crystal & space group & method & predicted band gap [eV] \\
\hline
Sn4AlCu3Li7 & P-43m, cubic & ML-r²SCAN+rVV10 & 0.00 \\
CuAg2F6 & Pnnn, orthorhombic & ML-r²SCAN & 0.26 \\
Zn2Ir2CaB & P2_1/c, monoclinic & ML-r²SCAN & 0.00 \\
Ca9Al4IrPd2 & Cmc21 & ML-r²SCAN & 0.00 \\